Within ML-r2SCAN, tetragonal Ca4UON4 (No. 87) is found to have a hole effective mass of 2.3 m0.
Within ML-r2SCAN, Sr6IrO8 (Fm-3m) is found to have a hole effective mass of 2.7 m0.
monoclinic Ag2H5C6SBrO5 (No. 14) was studied in ML-r²SCAN+rVV10, where its hole effective mass equals 3.1 m0.
monoclinic CsTl3Se2 (No. 12) was studied in ML-r2SCAN, where its hole effective mass equals 1.0 m0.
Within ML-r2SCAN, RhOF (Pbca) is found to have a hole effective mass of 4 m0.
Within ML-r²SCAN+rVV10, monoclinic B2SeS2 (No. 5) is found to have a hole effective mass of 0.7 m0.
orthorhombic Cs2FeCu4SbO8 (No. 35) was studied in ML-r2SCAN, where its hole effective mass equals 5 m0.
Within ML-r²SCAN+rVV10, monoclinic Cs4HClF2 (No. 10) is found to have a hole effective mass of 7 m0.